Predictions of a model fitted to DFT

crystal, space group, method, direct optical absorption onset E_onset at 1 μm⁻¹ [eV]
Sr3PbO4, Cm, ML-r²SCAN shifted to the HSE06 gap, 3.3
YPS4, "I4_1/acd, no. 142", ML-r²SCAN shifted to the HSE06 gap, 3.4
LaCeH2Br4, P-6m2, ML-r²SCAN+rVV10 shifted to the HSE06 gap, 4.2
CdNaCsI4, "P2_1/m, no. 11", ML-r²SCAN+rVV10 shifted to the HSE06 gap, 3.8
MgPaSnMo2WO14, Pm, ML-r²SCAN shifted to the HSE06 gap, 1.6
Pb2ZrO9Bi2, "P2_1/c, no. 14", ML-r²SCAN shifted to the HSE06 gap, 2.9
WY2Ba3O9, "C2/c, no. 15", ML-r²SCAN shifted to the HSE06 gap, 4.4
Na5Lu2Cd3H3F26, P3m1, ML-r²SCAN shifted to the HSE06 gap, 4.2
K2NaNbH6, P-3m1, ML-r²SCAN shifted to the HSE06 gap, 1.9
PbLi2GeBr6, "R3, no. 146", ML-r²SCAN shifted to the HSE06 gap + spin-orbit coupling, 3.1
Na2PtS5, P-1, ML-r²SCAN+rVV10 shifted to the HSE06 gap, 2.4
KMgBiBr6, P-31c, ML-r²SCAN shifted to the HSE06 gap + spin-orbit coupling, 3.3